the InGaAs₂(110)/RhO₂ interface was studied in ML-DFT (r2SCAN), where its interfacial energy σ equals -2.5 J m-2.

Within ML-DFT (r2SCAN), the Ge(110)/Zr₃Ga₂ interface is found to have an interfacial energy σ of -0.2 J m-2.

GdSi on ZnO(000-1) was studied in ML-DFT (r2SCAN), where its interfacial energy σ equals -4.2 J m-2.

the c-BN(110)/Lu₃Si₅ interface was studied in ML-DFT (r2SCAN), where its interfacial energy σ equals 2.8 J m-2.

the AlSb(001)/AuGa interface was studied in ML-DFT (r2SCAN), where its interfacial energy σ equals 0.4 J m-2.

Within ML-DFT (r2SCAN), Ti2Ga on ZnO(0001) is found to have an interfacial energy σ of -3.7 J m-2.

Within ML-DFT (r2SCAN), the InGaAs₂(110)/PdCu interface is found to have an interfacial energy σ of 0.1 J m-2.

ErPt3 on 4H-SiC(0001) was studied in ML-DFT (r2SCAN), where its interfacial energy σ equals 1.1 J m-2.

Within ML-DFT (r2SCAN), Lu on c-BN(110) is found to have an interfacial energy σ of 0.7 J m-2.

Within ML-DFT (r2SCAN), the InGaP₂(110)/ScGa interface is found to have an interfacial energy σ of -0.5 J m-2.

Within ML-DFT (r2SCAN), the β-Ga₂O₃(100)/Y₅Si₃ interface is found to have an interfacial energy σ of -4.2 J m-2.

the ZnO(101̄0)/PdCu₃ interface was studied in ML-DFT (r2SCAN), where its interfacial energy σ equals 1.4 J m-2.